Surrogate-model predictions

ML-predicted r2SCAN+rVV10 run on Zr-terminated SrZrO3 (010) covered by Y (0001) (remark: this method failed a lab check: a work of adhesion's change between two substrates) finished: ideal work of separation (W_sep) = 1.88 J/m^2
ML-predicted r2SCAN+rVV10 run on tetragonal NbIr (101) deposited on hexagonal Hf (0001) finished: separation work = 4.79 J/m^2
ML-predicted r2SCAN+rVV10 run on hexagonal Hf (10-11) deposited on rhombohedral KPrS2 (10-14) (remark: this method failed a lab check: work of separation) finished: separation work = 1.32 J/m^2
ML-predicted r2SCAN+rVV10 run on cubic ZrMo2 (100) deposited on cubic ZrW2 (100) finished: separation work = 6.85 J/m^2
ML-predicted r2SCAN+rVV10 run on Fm-3m CaO(100) on Pbcn Rh2S3(100) finished: separation work = 0.67 J/m^2
ML-predicted r2SCAN+rVV10 run on Pd(111) on C-ended Ti3AlC(111) (antiperovskite structure) (remark: this method has passed no lab check, and failed one on pairs that react) finished: ideal work of separation (W_sep) = 4.45 J/m^2
ML-predicted r2SCAN+rVV10 run on tetragonal AuBr (001) deposited on monoclinic Bi2O3 (010) finished: separation work = 0.17 J/m^2
ML-predicted r2SCAN+rVV10 run on orthorhombic HfGe2 (001) deposited on cubic PdCu3 (110) finished: separation work = 2.93 J/m^2
ML-predicted r2SCAN+rVV10 run on orthorhombic Nb3B4 (001) deposited on tetragonal MgSb2O6 (100) (remark: this method failed a lab check: work of separation) finished: separation work = 3.82 J/m^2
ML-predicted r2SCAN+rVV10 run on I4/mcm TiSb2(110) on P63/mmc Ti(10-10) finished: separation work = 3.23 J/m^2
ML-predicted r2SCAN+rVV10 run on hexagonal AuSn (10-10) deposited on trigonal SrMg2As2 (0001) (remark: this method failed a lab check: work of separation) finished: separation work = 0.87 J/m^2
ML-predicted r2SCAN+rVV10 run on tetragonal Ir3Si (001) deposited on hexagonal Pt2Si3 (10-10) finished: separation work = 4.07 J/m^2